According to ML-r2SCAN, Mg3AlGaO6 [Cm] has a bulk modulus of 159 GPa.
According to ML-r2SCAN+rVV10, a KMgF3(100) (Pm-3m)/Ti2AlC(0001) (P63/mmc) junction (remark: this method failed a lab check) has a work of separation of 1.3 J/m².
At the ML-r2SCAN level, Mn1 S1 Si1 Te1 [#36] shows an estimated band gap of 1.0 eV.
At the ML-r2SCAN+rVV10 level, Cd2 Mg1 S1 Se2 [#44] shows a mean electron effective mass of 0.17 m_e.
At the ML-r2SCAN+U level, Co2 Fe1 Mn3 O24 V6 [#2] shows a hole mass of 11 m_e.
At the ML-r2SCAN level, As2 Na4 Ni6 Pt2 Se15 [#164] shows a mean electron effective mass of 0.5 m_e.
According to an ML model of the study of adsorption in HSE06+D4 (starting from r2SCAN's structures), the Ni1 Sc1 Si1(210) surface [#62] has an adsorption energy of S by HSE06+D4 of -2.5 eV.
According to an ML model of a dielectric-dependent hybrid+SOC, the β-AlIn0.25Ga0.75O3/β-Al1.25In0.5Ga0.25O3 heterojunction, coherently strained to (001)-oriented β-Al0.5Ga1.5O3 (remark: this method failed a lab check) has a hole barrier from the first layer into the second of -0.1 eV.
At the ML model of the study of adsorption in HSE06 (starting from r2SCAN+rVV10's structures) level, the K2 Na2 S1 Te1(104) surface [#99] shows an adsorption energy of O by HSE06 of 1.6 eV.
According to ML-r2SCAN, PbTiBr6 [P-3m1] has an electronic permittivity by r2SCAN of 4.9.
According to ML-r2SCAN, Th4NpS10 [I4/m] has a static dielectric constant of 20.
According to ML-r2SCAN, As1 P3 Y4 [#65] has a formation energy of -1.9 eV/atom.